## BaLaZnGa (space group R3m)
ML-DFT-r2SCAN results
bulk elastic modulus: 30 GPa